Estimates for ideal, clean interfaces

- Ti2AlN(0001)/Na3P(10-10) stack: surrogate r2SCAN+rVV10 (remark: this method failed a lab check: work of separation) work of separation 1.51 J/m²
- Al(111)/RuGa2(111) stack: surrogate r2SCAN+rVV10 (remark: this method failed a lab check: work of separation) work of separation 2.15 J/m²
- Pt(110)/Sr2TiO4(110) stack: surrogate r2SCAN+rVV10 (remark: this method failed a lab check: work of separation) work of separation 1.47 J/m²
- Ni3S2(10-11)/CaAl4O7(100) stack: surrogate r2SCAN+rVV10 (remark: this method failed a lab check: work of separation) work of separation 0.49 J/m²
- ScAl3(110)/Ta3Al2C(110) stack: surrogate r2SCAN+rVV10 work of separation 3.11 J/m²
- Ru(0001) on Ni2B(112) (CuAl2 structure): surrogate r2SCAN+rVV10 (remark: this method has passed no lab check, and failed one on pairs that react) work of separation 4.72 J/m²
- Fe2B(001)/BaMoO3(100) stack: surrogate r2SCAN+rVV10 work of separation 2.9 J/m²
- BeS(110)/cubic CdS(110) stack: surrogate r2SCAN+rVV10 work of separation 0.33 J/m²
- Ti3AlN(111)/ThRh3(111) stack: surrogate r2SCAN+rVV10 work of separation 4.72 J/m²
- VB2(10-12)/hexagonal NbN(10-10) stack: surrogate r2SCAN+rVV10 work of separation 3.7 J/m²
- Fm-3m Ni(111) on P63/mmc ZrNi3(0001): surrogate r2SCAN+rVV10 work of separation 4.29 J/m²
- Pm-3m YbIn(100) on Cmcm Ta3N5(110): surrogate r2SCAN+rVV10 (remark: this method failed a lab check: work of separation) work of separation 1.98 J/m²
- TaP(101)/Cu6Sn5(110) stack: surrogate r2SCAN+rVV10 work of separation 2.17 J/m²
- CuAl(001)/GdSb(100) stack: surrogate r2SCAN+rVV10 work of separation 1.7 J/m²
- Hf(0001) on CoSi2(110) (fluorite structure): surrogate r2SCAN+rVV10 (remark: this method has passed no lab check, and failed one on pairs that react) work of separation 4.47 J/m²
- Ag(111)/AgScSe2(10-10) stack: surrogate r2SCAN+rVV10 (remark: this method failed a lab check: work of separation) work of separation 1.11 J/m²
- P63/mmc Sm(0001) on Imma SiB3(110): surrogate r2SCAN+rVV10 (remark: this method failed a lab check: work of separation) work of separation 3.32 J/m²
- W2B(001)/CrB4(101) stack: surrogate r2SCAN+rVV10 work of separation 5.7 J/m²
- TiAl(001)/LiBr(100) stack: surrogate r2SCAN+rVV10 (remark: this method failed a lab check: work of separation) work of separation 0.65 J/m²
- P-31c Ti6O(0001) on P63mc CdSe(0001)B: surrogate r2SCAN+rVV10 (remark: this method failed a lab check: work of separation) work of separation 2.92 J/m²
- Fm-3m Cu(111) on F-43m BeS(111)B: surrogate r2SCAN+rVV10 (remark: this method failed a lab check: work of separation) work of separation 1.19 J/m²
- Ta2Se3(10-1)/Ba2HfS4(001) stack: surrogate r2SCAN+rVV10 (remark: this method failed a lab check: work of separation) work of separation 0.41 J/m²
- Nb3Sn(100)/InF3(10-14) stack: surrogate r2SCAN+rVV10 (remark: this method failed a lab check: work of separation) work of separation 2.56 J/m²
- LiZnN(110)/SrBiO3(010) stack: surrogate r2SCAN+rVV10 work of separation 1.65 J/m²